ML estimates.

Formula & Symmetry & Theory & Free-carrier plasma frequency [eV] \\
\hline
BaMg$_2$IrAg & I4mm, tetragonal & ML-r2SCAN & 3.93 \\